{"formula": "amorphous Ti43Al29As28 oxide", "xc": "ML-r2SCAN", "remark": "a learned potential made the glass", "estimated gap with tail states [eV]": 2.96}
{"formula": "monoclinic Ti3V2O9", "sg": "No. 15", "xc": "ML-r²SCAN+U", "hole mass [m_e]": 10.9}
{"formula": "P3121 Se(10-10) on Fm-3m PbS(100)", "xc": "ML-r²SCAN+rVV10 with HSE06 band edges", "valence offset (film less substrate) [eV]": -0.87}
{"formula": "Hf0.8Ba0.2O1.8/single-layer MoS2 interface", "xc": "ML-r²SCAN with hybrid band edges", "remark": "a learned potential made the glass; this method failed a lab check", "electron barrier [eV]": 3.10}
{"formula": "monoclinic AgZnNi4O8", "sg": "No. 12", "xc": "ML-r²SCAN+U", "shear modulus [GPa]": 54}
{"formula": "single-layer GaSe supported on Ru(10-10)", "xc": "ML-r²SCAN+rVV10 with HSE06 band edges", "remark": "this method failed a lab check", "electron barrier [eV]": 0.97}
{"formula": "Y4Sc6Se15", "sg": "Pbcm", "case": "temperature: 300", "xc": "ML-r2SCAN", "mean lattice thermal conductivity with one isotope of each element at 300 K by the Boltzmann equation in r2SCAN [W/(m K)]": 1.10}
{"formula": "tetragonal BaSiGe2O7", "sg": "No. 132", "xc": "ML-HSE06", "electronic permittivity": 3.05}
{"formula": "RbSm2Ag3Se5", "sg": "Cmcm", "xc": "ML-r2SCAN", "static permittivity": 15.8}
{"formula": "Ge7Si9", "sg": "Pm", "case": "Al on Ge's site", "xc": "ML-r²SCAN with HSE06 band edges", "remark": "further charges may be stable", "transition level above valence band (0/-1) [eV]": 0.01}
{"formula": "trigonal Rb2CeCl6(01-11) slab", "sg": "No. 164", "xc": "ML-r²SCAN+rVV10", "surface energy [J/m2]": 0.20}
{"formula": "In3Zr on a ZrO2 substrate", "xc": "ML-r2SCAN", "remark": "a learned potential made the glass; this method failed a lab check", "effective work function [eV]": 3.93}
{"formula": "monoclinic Sr2YTaO6", "sg": "No. 12", "xc": "ML-r2SCAN", "shear modulus [GPa]": 73}
{"formula": "rhombohedral SrNbGeF11(10-17) slab", "sg": "No. 166", "case": "from the bulk band edges", "xc": "ML-HSE06", "ionization energy [eV]": 11.69}
{"formula": "orthorhombic SrCaYbGaAg", "sg": "No. 38", "xc": "ML-r2SCAN", "phonon-limited resistivity at 300 K [μΩ cm]": 53}
{"formula": "tetragonal ZnTiN2", "sg": "No. 122", "case": "nitrogen antisite on the zinc site", "xc": "ML-r²SCAN with HSE06 band edges", "remark": "further charges may be stable", "transition level above valence band (0/-1) [eV]": 1.74}
{"formula": "Ca3Al2Zn3", "sg": "Cmcm", "xc": "ML-r2SCAN", "energy of formation [eV/atom]": -0.30}
{"formula": "tetragonal Rb2HfBrCl5", "sg": "No. 107", "case": "temperature: 300", "xc": "ML-r²SCAN+rVV10", "mean lattice thermal conductivity with one isotope of each element at 300 K by the Boltzmann equation in r2SCAN [W/(m K)]": 0.44}
{"formula": "orthorhombic BaIn2Se4", "sg": "No. 70", "case": "selenium vacancy", "xc": "ML-DD-RSH-CAM", "remark": "further charges may be stable", "transition level above valence band (0/-1) [eV]": 2.95}
{"formula": "YGa6 on GaAs(001)", "xc": "ML-r2SCAN", "interface energy [J/m²]": 0.13}
{"formula": "I4/mmm Ba2ZrS4(001) on top of I222 Ag2BaSnS4(001)", "xc": "ML-r²SCAN+rVV10 with HSE06 band edges", "valence offset (film less substrate) [eV]": -0.86}
{"formula": "hexagonal Ti2Si", "sg": "No. 189", "xc": "ML-r2SCAN", "energy of formation [eV/atom]": -0.71}
{"formula": "PrIrAl4Si2", "sg": "P4/mmm", "case": "(101) surface", "xc": "ML-RPBE", "adsorption energy of H by RPBE [eV]": -0.32}
{"formula": "largely disordered MnPd on an Al2O3 substrate, with 4.5 O/nm² at the interface", "xc": "ML-r2SCAN", "remark": "a learned potential made the glass; this method failed a lab check", "effective work function [eV]": 5.34}
{"formula": "Ni2As2O7", "sg": "Cc", "xc": "ML-r²SCAN+U", "energy of formation [eV/atom]": -1.37}
{"formula": "Ti3Pt5/AlGaN2(000-1) interface", "xc": "ML-r²SCAN with HSE06 band edges", "remark": "this method failed a lab check", "electron barrier [eV]": 2.01}
{"formula": "P63/mmc Al5C3N(0001)/Pnma NdGaO3(001) interface", "xc": "ML-r²SCAN+rVV10", "remark": "this method failed a lab check", "work of separation [J/m²]": 1.30}
{"formula": "melt-quenched amorphous Sn0.87Si0.13O2", "xc": "ML-r2SCAN", "remark": "a learned potential made the glass", "static dielectric constant": 13.4}
{"formula": "a-Fe81B14W5", "xc": "ML-r2SCAN", "remark": "a learned potential made the glass; the modulus is about 15% above a fully relaxed glass's", "Young's modulus [GPa]": 165}
{"formula": "ScNiGa2/diamond(110) interface", "xc": "ML-r2SCAN", "interface energy [J/m²]": 3.74}
{"formula": "Sr20AgGe12F3", "sg": "I-42m", "xc": "ML-r2SCAN", "bulk modulus [GPa]": 36.9}
{"formula": "tetragonal K4Ca4CoPd4", "sg": "No. 139", "case": "K–Pd antisite pair, charge: 0", "xc": "ML-r2SCAN", "energy to exchange two nearby atoms [eV]": 1.53}